Estimated by a model fitted to DFT

compound; theory; remark; work of separation [J/m²]
cubic ScRh3(100) on monoclinic Ga2Se3(010); estimated r2SCAN+rVV10; this method failed a lab check: work of separation; 2.45
Li(110) on In2O3(11−20) (corundum structure); estimated r2SCAN+rVV10; this method failed a lab check: a work of adhesion's change between two substrates; 2.88
cubic YH2(111) on cubic GeTe(111); estimated r2SCAN+rVV10; this method failed a lab check: work of separation; 0.99
P63mc GaN(11-20) on P-31m CaSb2O6(10-12); estimated r2SCAN+rVV10; -; 1.82
hexagonal Dy(10-10) on tetragonal Cr5B3(001); estimated r2SCAN+rVV10; -; 3.99
Pm-3m SrTl(100) on Fm-3m Au(111); estimated r2SCAN+rVV10; -; 2.25
V(110) coating on molybdenum disilicide-type WSi2(001); estimated r2SCAN+rVV10; this method has passed no lab check, and failed one on pairs that react; 4.81
orthorhombic IrSi(011) on orthorhombic IrGe(001); estimated r2SCAN+rVV10; -; 3.68
cubic VN(100) on monoclinic SrAl4O7(001); estimated r2SCAN+rVV10; this method failed a lab check: work of separation; 1.46
cubic Al(100) on hexagonal Sc5Si3(10-10); estimated r2SCAN+rVV10; -; 2.57
tetragonal PdHg(101) on cubic ScPt3(110); estimated r2SCAN+rVV10; -; 2.81
orthorhombic Ba3P4(110) on rhombohedral BaTiO3(11-20); estimated r2SCAN+rVV10; -; 1.01
orthorhombic V3B4(001) on hexagonal Dy(0001); estimated r2SCAN+rVV10; -; 3.58
Pm-3m ErMg(100) on Fd-3m ZnGa2O4(100); estimated r2SCAN+rVV10; this method failed a lab check: work of separation; 4.15
orthorhombic W2C(101) on trigonal BiPO4(0001); estimated r2SCAN+rVV10; this method failed a lab check: work of separation; 2.25
P6/mmm CoSn(10-10) on C2/m Nb6C5(110); estimated r2SCAN+rVV10; -; 3.49